Surrogate-model predictions (not first-principles results):

When Zr$_3$Nd$_2$In$_3$ (#189) is calculated with ML-DFT-r2SCAN, the absorptive part of the interband relative permittivity at 5 eV is 8.01.